Formula, Symmetry, Case, Method, Formation energy [eV]
Ca2RhIn8, P4/mmm, "neutral Ca vacancy, Ca-rich", ML-r2SCAN, 2.21